Surrogate-model predictions

Formula	Space group	Case	Theory	Remark	Result
2H-MoS2	-	Ca_Mo-Ti_Mo complex	ML-predicted HSE06	-	energy released by the reaction Ca_Mo(0) + Ti_Mo(0) → Ca_Mo–Ti_Mo(0) 0.86 eV
HfZrO4	Pc	Sc at a site normally held by Hf adjacent to B occupying one Hf site, an ordered alloy	ML-estimated HSE06	shallow levels aren't counted	location of ε(+1/0) above the valence band edge 0.7 eV
ZrSiO4	I41/amd	complex of Ti occupying one Si site and the Cl-on-O substitution at nearest-neighbour separation	ML-HSE06	shallow levels aren't counted	transition level above valence band (-1/-2) 6.24 eV
wurtzite GaN	P63mc	nearest-neighbor pair of tungsten in place of one gallium atom and substitutional indium on the gallium sublattice	surrogate HSE06	-	energy gain upon In_Ga(0) + W_Ga(+3) → In_Ga–W_Ga(+3) -0.02 eV
α-Al2O3	-	In atom occupying an Al site beside Hf substituting for Al	ML-estimated HSE06	-	binding energy associated with Hf_Al(-1) + In_Al(-2) → Hf_Al–In_Al(-3) 1.05 eV
monoclinic HfO2	-	C on Hf's site next to Sn on Hf's site	estimated HSE06	-	reaction energy gain for C_Hf(0) + Sn_Hf(0) → C_Hf–Sn_Hf(0) 0.41 eV
HfSiO4	I41/amd	Ba_Si substitutional defect and one Zr atom in place of a host Hf atom side by side	ML-estimated HSE06	-	pair binding energy at total charge 0 0.39 eV
Au	Fm-3m	Re migration by the vacancy mechanism, fcc, on Au's site, paired with a vacancy of Au	estimated r2SCAN	-	migration enthalpy 1.33 eV